Approximate values: calculated results with some random noise added.

Turning to P for Si in the film (site 3, with 5 Ti and 2 Ge as neighbours) at a contact of amorphous Ti0.62(Si,Ge)0.38 on Si0.5Ge0.5, sample 1, the approximate r2SCAN (VASP, relaxed) segregation energy E_seg from the bulk amounts to about -1.3 eV.
We report the approximate DFT-HSE06 association energy for N_i⁻ + N_i⁻ ⇌ (N_i-N_i)²⁻ (> 0 is attractive) for N_i-N_i in 4H-silicon carbide (remark: N_i can rearrange into a lower defect) as 0.88 eV.
Using approximate DFT-r2SCAN, we find that the trap level E_t − E_v (+/-) for a vacancy of O next to interstitial H in cubic Y2O3 (Ia-3) (remark: the atom fills the vacancy) is 3.98 eV.
The association energy for F_O⁺ + Hf_In⁺ ⇌ (F_O-Hf_In)²⁺ (> 0 is attractive) obtained with approximate DFT-HSE06 for F_O-Hf_In in bixbyite indium oxide is -0.07 eV.
Method: approximate r2SCAN+rVV10 with HSE06 band edges; property: barrier height Φ_Bn; structure: P63/mmc Co(10-11) on Imma MgB7(011) (remark: this method failed a lab check: a barrier's change between two metals on one substrate); value: about 1.03 eV.
For a system consisting of Pnma CaSc2O4(100) on P63/mmc MoTe2(0001), the approximate r2SCAN+rVV10 with HSE06 band edges VBO (CaSc2O4 − MoTe2) is about -0.57 eV.
Within approximate DFT-r2SCAN, the grain-boundary segregation free energy ΔG_seg for N in the Ti matrix (T = 800 K) comes to 0.03 eV.
The predicted energy change on moving the impurity from bulk silicon to the interface for Li (interstitial) at the boundary between the Si0.75Ge0.25 layer and the underlying Si(001) (2D concentration of 0.84×10¹⁴ atoms per cm²) (remark: the alloy is an ordered stand-in), using approximate DFT-r2SCAN, is about -0.1 eV.
Note that the approximate r2SCAN+rVV10 with HSE06 band edges CBO (Sb2Te2Se − CdCN2) for rhombohedral Sb2Te2Se(0001) on rhombohedral CdCN2(01-12) is -2.4 eV.
According to approximate DFT-r2SCAN, the E_rel (N site, GaN atomic layer 2, main interface site = 0) for P in place of N at the interface of In0.25Ga0.75N on GaN(0001) (2.85×10¹⁴ per cm²) equals about 0.31 eV.
System: B_C-N_C in diamond (carbon); functional: approximate DFT-r2SCAN; E(d = 2.95 Å) − E(nearest pair) for q = 0 (lowest found): 1.51 eV.
